Sr8CuPtZn2 (P2/m) by ML-DFT (r2SCAN) → universal anisotropy index 0.39
B2Te3 (Imm2) by ML-r²SCAN+rVV10 → universal anisotropy index 1.25